Crystal  Space group  Functional  Electronic dielectric permittivity ε_el (r2SCAN meta-GGA)
Sb4O4Se3  Amm2  ML-r²SCAN  10.4